Approximate values from a learned model (not first-principles results)

| Crystal | Symmetry | System | Functional | Remark | Result |
|---|---|---|---|---|---|
| β-Al1.25In0.5Ga0.25O3/β-Al1.25Ga0.75O3 heterostructure on a (−201) β-Al0.75Ga1.25O3 substrate | - | - | an ML model of a dielectric-dependent hybrid + spin-orbit coupling | this method failed a lab check | valence band lineup (β-Al1.25In0.5Ga0.25O3 measured from β-Al1.25Ga0.75O3) 0.50 eV |
| Al3Pd2Sr5 | Cmcm, #63 | - | ML-r2SCAN | - | bulk resistivity at room temperature 83 micro-ohm cm |
| ordered Be4PoTe1.5Se1.5 | Fmm2, #42 | - | ML-r2SCAN+rVV10 | - | compression modulus 63 GPa |
| Nb6O7 | Fm-3m, #225 | - | ML-r2SCAN | - | formation enthalpy -2.28 eV/atom |
| ordered YIn2.5Ga1.5 | P-4m2, #115 | - | ML-r2SCAN | - | compression modulus 61 GPa |
| Tl3MnF7 | Cm | - | ML-r2SCAN | - | formation enthalpy -2.32 eV/atom |
| CuSi2B3P6 | I-42m | - | ML-HSE06 | - | estimated VBM–CBM gap 1.07 eV |
| BBaF2O3Y | P6_3/m, #176 | O(F), in the growth that favours it most | ML-r2SCAN with HSE06 band edges | further charges may be stable | E_form (EF at midgap) 0.09 eV |
| Cs4Se7V2 | C2/m, #12 | - | ML-r2SCAN+rVV10 | - | electron effective mass m* 2.8 m0 |
| amorphous Ge26Sb36S38 | - | - | ML-r2SCAN with HSE06's shift | a learned potential made the glass; this method failed a lab check | estimated E_Tauc 0.56 eV |
| Sr3CaCu2Si2Au7 | R3 | - | ML-r2SCAN | - | formation enthalpy -0.59 eV/atom |
| a-S68Ga13Ge11Si8 | - | - | ML-r2SCAN+D3 | a learned potential made the glass | energy of formation per atom -0.44 eV/atom |
| a-Ga2O3-SnO2-ZnO-Al2O3 (molar ratio 19.2:37.2:34.6:9) | - | - | ML-r2SCAN+rVV10 | a learned potential made the glass | ΔE_form -1.99 eV/atom |
| Cu2NbSe3 | Cmmm, #65 | - | ML-HSE06 | - | estimated VBM–CBM gap 0.00 eV |
| Ir(110)–HfSe2 monolayer interface | - | - | ML-r2SCAN+rVV10 with HSE06 band edges | this method failed a lab check | electron injection barrier 0.42 eV |
| P-3m1 HfS2(0001)/P4_132 Mo3Al2C(110) | - | - | ML-r2SCAN+rVV10 | this method failed a lab check | work of separation W_sep 1.25 J/m2 |